Machine-learning estimates, not calculations

Within ML-predicted DFT-HSE06, the tungsten–strontium complex (W_La–Sr_Al) in rhombohedral LaAlO₃ is found to have a pair binding energy (positive means attraction) for Fermi level at the conduction band minimum of 0.3 eV. Within estimated DFT-r2SCAN, Cr migration by the interstitial mechanism in ZrO2 (P21/c) (monoclinic, charge +2) is found to have a migration barrier of 2.7 eV. The scandium–antimony complex (Sc_Sn–Sb_Sn) in rutile SnO₂ was studied in surrogate DFT-HSE06 (remark: shallow levels aren't counted), where its (2+/+) defect level above the top of the valence band equals 0 eV. Within ML-DFT-HSE06, the silicon–iron complex (Si_O–Fe_Ge) in rutile GeO₂ is found to have a pair binding energy (positive means attraction) for Fermi level in the middle of the gap of 2 eV. Re migration by the vacancy mechanism in GaAs (F-43m) (zinc-blende, on Ga's site, paired with a vacancy of Ga, charge -2) was studied in ML-DFT-r2SCAN, where its migration barrier equals 2.25 eV. Within surrogate DFT-HSE06, the silicon–chlorine complex (Si_B–Cl_N) in h-BN (P6₃/mmc) is found to have a pair binding energy (positive means attraction) for Cl_N⁰ + Si_B⁻ -> (Cl_N-Si_B)⁻ of 1.64 eV. The vacancy–iron complex (Va_Ti–Fe_Ti) in antiferrodistortive SrTiO₃ was studied in ML-DFT-HSE06, where its pair binding energy (positive means attraction) for Fermi level at the host's own trapped hole's level equals 0.18 eV. Within ML-estimated DFT-HSE06, the sodium–germanium complex (Naᵢ–Ge_C) in zinc-blende SiC is found to have a pair binding energy (positive means attraction) for Fermi level at the conduction band minimum of 0.29 eV. Within ML-DFT-HSE06, Cl migration by the vacancy mechanism in La2O3 (P-3m1) (hexagonal, on O's site, paired with a vacancy of O, charge +3) is found to have a migration barrier of 1.34 eV. Within estimated DFT-HSE06, the magnesium–bismuth complex (Mg_Ge–Bi_Ge) in Ge is found to have a pair binding energy (positive means attraction) for neutral defects of 1.57 eV. The manganese–barium complex (Mnᵢ–Ba_Al) in α-Al₂O₃ was studied in estimated DFT-HSE06, where its pair binding energy (positive means attraction) for Ba_Al⁻ + Mnᵢ⁰ -> (Ba_Al-Mnᵢ)⁻ equals 0.3 eV. Tiᵢ diffusion in MgO (q=+1) was studied in ML-estimated DFT-HSE06, where its migration barrier equals 0.89 eV. Within ML-estimated DFT-HSE06, the fluorine–silicon complex (Fᵢ–Si_Ti) in rutile (TiO₂) is found to have a pair binding energy (positive means attraction) for Si_Ti⁰ + Fᵢ⁻ -> (Si_Ti-Fᵢ)⁻ of 0.1 eV. The rhenium–phosphorus complex (Re_Hf–P_O) in orthorhombic HfO₂ (Pca2₁) was studied in ML-predicted DFT-HSE06, where its pair binding energy (positive means attraction) for P_O⁺ + Re_Hf⁺ -> (P_O-Re_Hf)²⁺ equals 1.78 eV. The fluorine–yttrium complex (Fᵢ–Y_Hf) in monoclinic HfZrO₄ (Pc) (long-range-ordered alloy) was studied in surrogate DFT-HSE06, where its pair binding energy (positive means attraction) for Y_Hf⁻ + Fᵢ⁺ -> (Y_Hf-Fᵢ)⁰ equals 0.95 eV. Within ML-estimated DFT-HSE06, S on N's site next to W on Al's site in wurtzite AlN (P63mc) is found to have a pair binding energy (positive means attraction) for Fermi level in the middle of the gap of -0.23 eV. Within surrogate DFT-HSE06, the nitrogen–molybdenum complex (N_Sb–Mo_Ga) in GaSb (remark: shallow levels aren't counted) is found to have a (+/0) defect level above the top of the valence band of 0.33 eV. O on Ga's site next to Sn on In's site in InGaZnO4 (P2/m) (an ordered alloy) was studied in ML-DFT-HSE06 (remark: shallow levels aren't counted), where its (+/0) defect level below the bottom of the conduction band equals 0.81 eV. The yttrium–lanthanum complex (Y_Cd–La_Cd) in CdTe was studied in ML-predicted DFT-HSE06, where its pair binding energy (positive means attraction) for La_Cd⁺ + Y_Cd⁺ -> (La_Cd-Y_Cd)²⁺ equals -0.24 eV. The arsenic–aluminum complex (As_O–Al_Sc) in bixbyite Sc₂O₃ was studied in surrogate DFT-HSE06 (remark: shallow levels aren't counted), where its (+/0) defect level above the top of the valence band equals 2.74 eV. The carbon–phosphorus complex (Cᵢ–P_O) in ZnO was studied in surrogate DFT-HSE06, where its pair binding energy (positive means attraction) for P_O⁰ + Cᵢ²⁺ -> (P_O-Cᵢ)²⁺ equals 1.72 eV. The vacancy–barium complex (Va_O–Ba_Ga) in β-Ga₂O₃ was studied in ML-DFT-HSE06 (remark: shallow levels aren't counted), where its (+/−) defect level above the top of the valence band equals 3.51 eV. Interstitial Fe next to interstitial Li in wurtzite GaN (P63mc) was studied in ML-estimated DFT-HSE06, where its pair binding energy (positive means attraction) for Feᵢ⁰ + Liᵢ⁺ -> (Feᵢ-Liᵢ)⁺ equals 0.25 eV. Within ML-estimated DFT-HSE06, diffusion of silicon-site iodine via silicon vacancies in Si (q=+1) is found to have a migration barrier of 2.14 eV.